Estimated by a model fitted to DFT

With ML-hybrid DFT (HSE06), we obtain for Cu replacing Hf neighboring S replacing O in m-hafnium(IV) oxide a binding energy (positive if they attract) (Cu_Hf(-3) + S_O(0) → Cu_Hf–S_O(-3)) of 1.48 eV. With surrogate hybrid DFT (HSE06), we obtain for P replacing Si neighboring a Si monovacancy in 4H-carborundum a binding energy (positive if they attract) (P_Si(+1) + v_Si(-2) → P_Si–v_Si(-1)) of 1.23 eV. With estimated hybrid DFT (HSE06), we obtain for C replacing O neighboring an O interstitial in quartz (silicon(IV) oxide) (space group P3_221) (remark: shallow levels aren't counted) a transition level above valence band (+1/0) of 2.73 eV. With surrogate hybrid DFT (HSE06), we obtain for C replacing N neighboring the O interstitial in wurtzite aluminium nitride (space group P6_3mc) a binding energy (positive if they attract) (C_N(-1) + O_i(0) → C_N–O_i(-1)) of 0.94 eV. Calculations on Ca on Al's site next to P on O's site in alpha-Al2O3 (space group R-3c) with ML-hybrid DFT (HSE06) yield a binding energy (positive if they attract) (Ca_Al(-1) + P_O(+3) → Ca_Al–P_O(+2)) of 2.68 eV. Calculations on As replacing In neighboring Te replacing O in bixbyite diindium trioxide with ML-predicted hybrid DFT (HSE06) (remark: shallow levels aren't counted) yield a transition level above valence band (+8/+6) of 0.27 eV. With ML-hybrid DFT (HSE06), we obtain for Mo replacing Ga neighboring Sc replacing Ga in wurtzite gallium mononitride a binding energy (positive if they attract) (Mo_Ga(0) + Sc_Ga(0) → Mo_Ga–Sc_Ga(0)) of 0.15 eV. Calculations on diffusion of interstitial Al in diamond-cubic elemental silicon (3+ charge state) with ML-hybrid DFT (HSE06) yield a migration barrier of 1.02 eV. Calculations on C replacing B neighboring W replacing B in h-boron nitride (space group P6_3/mmc) with estimated hybrid DFT (HSE06) (remark: shallow levels aren't counted) yield a transition level above valence band (+3/+2) of 0.63 eV. With surrogate hybrid DFT (HSE06), we obtain for Ga replacing Zr neighboring Sn replacing Zr in monoclinic zirconium(IV) oxide (space group P2_1/c) a binding energy (positive if they attract) (between neutral defects) of 0.19 eV. With estimated DFT (r2SCAN), we obtain for B migration by the interstitial mechanism in BeO (space group P63mc) (wurtzite, charge +1) a migration barrier of 1.11 eV. With ML-estimated hybrid DFT (HSE06), we obtain for Mn replacing Zr neighboring Se replacing O in monoclinic HfZrO4 (hafnium zirconate) (space group Pc) (compositionally ordered alloy) (remark: shallow levels aren't counted) a transition level above valence band (+5/+3) of 1.06 eV.